Machine-learning estimates, not calculations

At the ML-estimated r2SCAN+rVV10 level, rhombohedral yttrium oxyfluoride (0001) grown on scheelite calcium tungstate (112) shows a work of separation per unit area of 0.8 J/m2.
According to ML-estimated r2SCAN+rVV10, Im-3m Fe(110) on P-3m1 Ag2F(01-11) has a work of separation per unit area of 2.4 J/m2.
At the ML-estimated r2SCAN+rVV10 level, I4/mmm WSi2(001) on P63/mmc Hf(10-11) shows a work of separation per unit area of 4.4 J/m2.
At the ML-estimated r2SCAN+rVV10 level, orthorhombic Nb$_{3}$B$_{4}$ (001) grown on tetragonal nickel fluoride (110) (remark: this method failed a lab check: work of separation) shows a work of separation per unit area of 1.3 J/m2.